Predictions of a model fitted to DFT (not first-principles results).

1. Ta$_{6}$Sb$_{4}$W$_{2}$O$_{9}$F$_{11}$ (P4mm, No. 99): ML-r2SCAN+rVV10 shear modulus 53 GPa